Estimates, from a fitted model

For each compound: ML-estimated static dielectric constant; ML-estimated formation enthalpy [eV per atom]; ML-estimated bulk modulus B [gigapascals]; ML-estimated Debye temperature Θ_D [K]; ML-estimated band gap [electron-volts]
NaPSe4Zn, 9 -0.63 23.1 185 2.5
LuScS3, 20 -2.23 74 298 2.3
Y2Sm3HO7, 22 -3.57 132 405 4.5
Sr3SiS, 19 -1.16 38.8 265 1.0
Gd2GeO5, 13 -3.21 102 362 5.5
Ta2Sr3ZnO9, 32 -3.14 150 364 4.5
Ba5Ta2Sb2O15, 21 -2.93 120 387 4.1
Sr5V2.3P1.7O15, 9 -3.07 70 400 3.6
Ag2Ca(NO3)4, 6.4 -0.65 32.8 233 3.5
Sr2Co0.94Zn0.06Ge2O7, 9 -2.41 91 385 3.3
HgW2Se3S2, 17 -0.50 52 180 1.0
La13Gd3O24, 20 -3.76 123 363 5.4
Sr1.95Ca0.05ZrO4, 26 -3.51 125 484 5.3
Mn0.03Zn0.97S, 9 -1.05 77 337 3.6
CdSb2, 25 -0.03 34.4 175 0.58
CuI2, 7.9 -0.23 17.6 134 1.5